Machine-learning estimates, not calculations

compound, space group, system, functional, hopping barrier for long-range diffusion [eV]
YOF, R-3m, "migration of interstitial Sb, rhombohedral, charge +3", ML-predicted r2SCAN, 2.01